# Learned estimates of DFT results for materials that may not exist

1. Ba$_2$O$_4$Pb (space group I4/mmm, #139), (103) facet, from the bulk band edges: ML-HSE06 ionisation energy 6.07 eV
2. a-HfSiO$_4$–crystalline MoNb interface: ML-r²SCAN (remark: a learned potential made the glass) rigid work of separation 1.83 J m-2